Values estimated by a neural network (not first-principles results).

| formula | space group | system | functional | result |
|---|---|---|---|---|
| AlRh3Sr2 | R-3m, no. 166 | - | ML-r²SCAN | dip reflectance 50.6 % |
| GeAsTe | Immm | - | ML-r²SCAN | lowest free-carrier plasma energy 1.27 eV |
| Ni3Ag21H4Se7S | C2/m | - | ML-r²SCAN | largest principal plasma frequency 1.89 eV |
| ZrFeBr6 | P-31c, no. 163 | - | ML-r²SCAN+U+rVV10 shifted to the HSE06 gap | real part of the refractive index for E ∥ c at 589 nm 2.13 |
| IrCoMn2Ti2Si2 | Cc, no. 9 | - | ML-r²SCAN | maximum clamped-film piezoelectric constant e31,f 0.92 C m⁻² |
| PbHfS4 | Cmmm, no. 65 | - | ML-r²SCAN | K/μ 1.78 |
| MgAu3 | Pmmn, no. 59 | - | ML-r²SCAN | electronic DOS g(EF) 0.263 per eV per atom |
| CaAu8S16 | P-3m1 | at 300 K | ML-r²SCAN+rVV10 | ω at 50% κph accumulation 25.8 1/cm |